The numbers that follow are not calculations or measurements: all are machine-learned estimates of what the specified method would give. Some random noise has been added.

For Cu(111) on MnP-type NiGe(111) with C at an areal density of 12.3 nm^-2 where the two meet (remark: not checked against measurements), we find the ML-estimated r2SCAN work of separation (relaxed separated slabs minus the joined interface, per unit area, with the impurity on its preferred side) to be about 1.0 J/m2.
The work of separation (relaxed, with the impurity staying on whichever surface gives the lower energy) for the W(110)/HfO2(001) (baddeleyite type) stack with 8.2 atoms/nm² of N between the layers (remark: this method failed a lab check: a work of adhesion's change between two substrates), according to ML-estimated r²SCAN+rVV10, is 1.8 J/m2.
Within the ML-estimated r²SCAN+rVV10 approximation, the relaxed separation work (lower of the values for leaving the impurity on the film or on the substrate) for the Pd(001)/tugarinovite-type MoO2(-101) interface with O at an areal density of 4.3 nm^-2 (remark: this method has passed no lab check, and failed one on pairs that react) takes the value 1.6 J/m2.
What does ML-estimated r2SCAN give for the relaxed work of separation (cost per unit area of detaching the film, with the impurity on the more favourable face) of Sn(100) on rock salt-type ZrN(110) with 13.5 atoms/nm² of O trapped beneath the film (remark: not checked against measurements)? 0.9 J/m2.
Turning to an overlayer of RuAl(110) on Sr-terminated orthorhombic perovskite-type SrZrO3(101) with H at 3/4 monolayer coverage at the buried interface (remark: this method failed a lab check: a work of adhesion's change between two substrates), the ML-estimated r²SCAN+rVV10 relaxed adhesion energy (work per area to split the interface, minimized over which surface keeps the impurity) amounts to 0.8 J/m2.
Turning to Ca(111) in contact with Al-terminated 211 MAX-type Ti2AlC(0001) across an interface containing 1.0e15 B atoms per square centimetre (remark: not checked against measurements), the ML-estimated r2SCAN film-substrate work of separation (including relaxation, with the impurity remaining on the surface where it is more stable) amounts to 1.3 J/m2.
We report the ML-estimated r²SCAN+rVV10 relaxed work of separation for Cd(0001) on HfO2(001) (baddeleyite type) with H impurities at 1.0e15 cm⁻² where the two meet (remark: this method failed a lab check: a work of adhesion's change between two substrates) as 0.4 J/m2.
The ML-estimated r²SCAN+rVV10 value of the relaxed separation energy per unit area for In(101) on La-terminated X1 oxyorthosilicate-type La2SiO5(010) with an amount of C equivalent to 3/4 ML trapped beneath the film (remark: this method failed a lab check: a work of adhesion's change between two substrates) is 0.4 J/m2.
The ML-estimated r2SCAN relaxed adhesion energy (work per area to split the interface, minimized over which surface keeps the impurity) for Mo(110) deposited over 8.2 F atoms per square nanometre on HfO2(111) (baddeleyite type) (remark: not checked against measurements) is about 1.0 J/m2.
ML-estimated r2SCAN impurity-modified work of separation for the Ta(110)-on-TiO2-terminated cubic perovskite-type SrTiO3(001) interface carrying 1/2 ML of F (remark: not checked against measurements): about 1.1 J/m2.
For Sc-terminated aluminium diboride-type ScB2(11-21) covered first with 2.4e14 atoms/cm² of O and then with NiAl(110) (remark: not checked against measurements), the ML-estimated r2SCAN work of separation (relaxed, with the impurity staying on whichever surface gives the lower energy) is 1.3 J/m2.
Question: For an interface holding an amount of O equivalent to 1/4 ML between Cu(111) and lithium niobate-type LiNbO3(11-20) (remark: not checked against measurements), what is the film-substrate work of separation (including relaxation, with the impurity remaining on the surface where it is more stable) in ML-estimated r2SCAN? Answer: about 0.99 J/m2.
This section concerns Pd(111) in contact with HfO2(111) (baddeleyite type) across an interface containing B at 7.2 atoms per nm² (remark: this method failed a lab check: a work of adhesion's change between two substrates), whose separation energy per unit area (after relaxation, impurity kept on the side that minimizes the energy) in ML-estimated r²SCAN+rVV10 is about 1.17 J/m2.
The ML-estimated r2SCAN data give the relaxed work of adhesion for Cr(110) on B-type pentoxide-type Ta2O5(111) with a sheet density of 9.0e14 Si atoms per cm² trapped beneath the film (remark: not checked against measurements) as 0.7 J/m2.
The ML-estimated r²SCAN+rVV10 value of the work of adhesion (energy per area to part the interface into relaxed surfaces, leaving the impurity where the energy is lower) for the Sn(100)/rock salt-type LiF(001) interface with N at an areal density of 7.0 nm^-2 (remark: this method failed a lab check: a work of adhesion's change between two substrates) is 0.19 J/m2.
The predicted relaxed interfacial work of separation for monoclinic tungsten trioxide-type WO3(001) covered first with 12.9 atoms of S per square nanometre and then with Fe(110) (remark: this method failed a lab check: a work of adhesion's change between two substrates), using ML-estimated r²SCAN+rVV10, is about 0.3 J/m2.
